# Values estimated by a neural network (not simulated directly)

compound	symmetry	system	theory	remark	result
BaLa2CdS5	I4/mcm	Li on Cd's site	ML-r2SCAN with HSE06 band edges	further charges may be stable	ε(1-/0) − Ev 0.2 eV
non-crystalline Si46H39Sn15 (2.213 g/cm3)	-	-	ML-r2SCAN+rVV10	a learned potential made the glass	formation energy 0.2 eV atom⁻¹